Estimates, from a fitted model

# ML-estimated lattice constant a [ångströms]; ML-estimated θ_D [K]; ML-estimated thermal conductivity [W/mK]; ML-estimated volume per atom [Å³]
Ce15Ga8C25 [R-3c] 6.89 320 3.5 16.5
KLi3(H2N)4 [I-4] 5.953 450 2.5 9.7
Gd1.2Y0.8O3 [Ia-3] 10.84 400 6.2 15.4
terbium neodymium iron antimonide Tb0.8415Nd0.0085Fe4Sb12 [Im-3, cubic] 9.24 300 1.5 22
Sb2Te0.4Se2.6 [R-3m, rhombohedral] 4.034 190 0.9 28
BaPr2MgS5 [I4/mcm] 7.94 290 1.0 24
YH4O2 [I4_1/amd, tetragonal] 7.34 450 2.8 8.8
Co2O12Rb2Se3 [P2_13, cubic] 7.02 300 1.8 15.2